Machine-learning estimates (not simulated directly):

1. Li3Ti8As9PdO42 in Amm2, orthorhombic: ML-DFT (r2SCAN) ε∞ (r2SCAN) 4.12
2. Na2LiN3H6 in P42/m, tetragonal: ML-hybrid DFT (HSE06) ε∞ 2.49
3. SnP2O6 in C2/m: ML-r2SCAN and r2SCAN+rVV10 ε∞ 3.12
4. Ni2Ta3O8 in C2/m: ML-hybrid DFT (HSE06) ε∞ 6.17
5. MgCs2Se2 in Ibam, orthorhombic: ML-hybrid DFT (HSE06) ε∞ 3.68
6. Sn2MgCaCs4S8 in C2, monoclinic: ML-DFT (r2SCAN) ε∞ (r2SCAN) 3.87
7. Cu2V2O7 (copper pyrovanadate) in C2, monoclinic: ML-r2SCAN+U and HSE06 ε∞ 4.13
8. Mg2BeC3N6 in C2, monoclinic: ML-DFT (r2SCAN) ε∞ (r2SCAN) 3.32
9. CoSr2TeS6 in P-1, triclinic: ML-r2SCAN+U and HSE06 ε∞ 7.93
10. Ca2RhVO6 in P21/c: ML-r2SCAN+U and HSE06 ε∞ 8.6
11. K12Rb2Se7 in P-6, hexagonal: ML-DFT (r2SCAN) ε∞ 3.41
12. RhY3SmCs3S9 in P-1, triclinic: ML-hybrid DFT (HSE06) ε∞ 5.02
13. SrSi7P10 in P1: ML-DFT (r2SCAN) ε∞ 10.0
14. Ag12Ge3Se5S7 in P21, monoclinic: ML-hybrid DFT (HSE06) ε∞ 7.19
15. TaMgLaO5 in C2/c, monoclinic: ML-r2SCANh ε∞ 3.79
16. GaCoZnO4 in Imma, orthorhombic: ML-DFT (r2SCAN) ε∞ (r2SCAN) 5.02
17. TaGe2RuO10 in P1: ML-r2SCAN and r2SCAN+rVV10 ε∞ 5.97
18. Sc2BaO6 in R3, rhombohedral: ML-hybrid DFT (HSE06) ε∞ 3.43
19. AgGaO2 (silver gallium oxide) in R-3m, rhombohedral: ML-r2SCANh ε∞ 5.13
20. Ga5Na2KSe9 in F-43m, cubic: ML-hybrid DFT (HSE06) ε∞ 5.60
21. BeSnB2MoS7 in P-1, triclinic: ML-DFT (r2SCAN) ε∞ 8.0
22. Nb2Hg2O7 in Fd-3m, cubic: ML-r2SCANh ε∞ 6.26
23. LiH4IO6·H2O in P-1: ML-hybrid DFT (HSE06) ε∞ 2.61
24. Au8AgCs7Cl32 in Cm, monoclinic: ML-hybrid DFT (HSE06) ε∞ 3.17
25. HgLi2GeSeS3 in P3m1, trigonal: ML-r2SCANh ε∞ 5.36
26. Ta2CaCd3O9 in P-3m1, trigonal: ML-r2SCANh ε∞ 4.39
27. C24H18N6 in P3112, trigonal: ML-r2SCAN and r2SCAN+rVV10 ε∞ 3.10
28. Fe23O32 in C2/m, monoclinic: ML-r2SCAN+U and HSE06 ε∞ 5.86
29. Al3Mn2Mg2Li3S10 in P21, monoclinic: ML-DFT (r2SCAN) ε∞ (r2SCAN) 4.18
30. NaAsF6 in R-3m: ML-hybrid DFT (HSE06) ε∞ 1.86
31. GaGeSbS in P3m1, trigonal: ML-hybrid DFT (HSE06) ε∞ 9.5
32. K3TlMnBr6 in R-3c: ML-hybrid DFT (HSE06) ε∞ 3.20